Formula & Symmetry & Case & Functional & Remark & Result \\
\hline
Pr$_{2}$HfZrO$_{7}$ & Cm & (0 0 1)-oriented surface, from the bulk band edges & ML-r2SCAN meta-GGA & 4f levels left out & ionization potential 5.85 eV \\
GaSnSbO$_{6}$ & P4$_{2}$nm & (1 1 0)-oriented surface & ML-r2SCAN meta-GGA & - & surface energy 1.32 J/m2 \\
Zr$_{3}$PtN & Pm$\bar{3}$m & (1 0 0)-oriented surface & ML-r2SCAN meta-GGA & - & surface energy 1.80 J/m2 \\
Ru(0001) on SiO2(101) (α-cristobalite structure) & - & - & ML-r2SCAN+rVV10 with HSE06 band edges & - & electron barrier 3.66 eV \\
SrZnOS & Cm & - & ML-r2SCAN meta-GGA & - & electronic permittivity 4.32 \\
ThO$_{2}$ (111) grown on BeAl$_{2}$O$_{4}$ (100) & - & - & ML-r2SCAN+rVV10 & this method failed a lab check & work of separation 1.73 J/m² \\
MnLa$_{2}$C$_{3}$ & Aea2, orthorhombic & neutral C vacancy, C-rich & ML-r2SCAN meta-GGA & - & formation energy 1.16 eV \\
HfSiO$_{4}$/Mg$_{3}$Ta interface & - & - & ML-r2SCAN meta-GGA & a learned potential made the glass & unrelaxed work of separation 1.37 J/m² \\